Estimates from a network trained on simulations for materials that may not exist (not simulated directly):

Fe₃Si/Si(111), with interfacial B / ML-r2SCAN with HSE06 band edges (remark: this method failed a lab check) / electron barrier: 0.52 eV
Ru₂S₅ (space group C2/m) / ML-r2SCAN and PBEsol+U / static permittivity: 20.9
a-SnO₂–Al₂O₃ (75.8 mol% SnO₂, 24.2 mol% Al₂O₃) / ML-r2SCAN+rVV10 (remark: a learned potential made the glass) / Young's modulus: 146 GPa
monolayer PdSe2 on Ru(10-10) / ML-r2SCAN+rVV10 / unrelaxed work of separation: 4.60 J/m²
Ti₂ZrC₃ (space group P3̄m1) / ML-r2SCAN / phonon-limited resistivity at 300 K: 13.9 μΩ cm
spinel MgSc₂S₄(100)/cubic AcH₂(110) interface / ML-r2SCAN+rVV10 (remark: this method failed a lab check) / work of separation: 1.53 J/m²
Cu₂MnSiSe₃S (space group Cm), V(S)×, S-rich / ML-r2SCAN / defect formation energy: 3.03 eV
Cs₂TlLaBr₆ (space group P2₁/c), (010) slab / ML-r2SCAN / surface energy: 0.13 J/m2